Values estimated by a neural network for real and hypothetical materials.

Crystal & Symmetry & Theory & Room-temperature resistivity [μΩ·cm] \\
\hline
Pd6AuTe & Fm-3m & ML-r²SCAN & 32.6 \\
Sb6ON2 & P-31m & ML-r²SCAN & 66 \\
BaMg5Ga2 & Immm & ML-r²SCAN & 24.6 \\
CaTl & Pm-3m & ML-PBEsol + SOC & 18.6 \\
ScAlAu2 & R-3m & ML-r²SCAN & 26.8 \\
RuRhPt2 & R3m & ML-r²SCAN & 12.7 \\
Ti5MnSb2 & I4/mcm & ML-PBEsol & 104 \\
Hf2CdN & P6_3/mmc & ML-r²SCAN & 21.2 \\
LaGe3 & Pm-3m & ML-PBEsol & 28.6 \\
Hf6Ti2InGe3N10 & R-3m & ML-r²SCAN & 37.2 \\
NbNiAs & Pnma & ML-r²SCAN & 35.1 \\
Zr2CuO3 & P-4m2 & ML-PBEsol + SOC & 39.3 \\
CrFe4Ga & Imma & ML-r²SCAN & 35.1 \\
Pd8Zn2Al & C2/m & ML-r²SCAN & 8.6 \\
MnFe2Ge3 & Imm2 & ML-r²SCAN & 75 \\
Sr2Pd3Ge4Si & P-4m2 & ML-r²SCAN & 31.2 \\
SiAl2 & Fm-3m & ML-r²SCAN & 6.8 \\
Pr4Sc3Ge9Se2 & Im-3m & ML-r²SCAN & 64 \\
LuTi5Au4 & Amm2 & ML-r²SCAN & 68 \\
CoInCr4Se8 & R3m & ML-r²SCAN & 124 \\
Y3S4 & I-43d & ML-r²SCAN & 259 \\
W2CoSi2 & P6_3/m & ML-r²SCAN & 87 \\
BaSc6Zn6 & R3m & ML-PBEsol + SOC & 96 \\
Zr2Pt2Ga & P-1 & ML-r²SCAN & 68 \\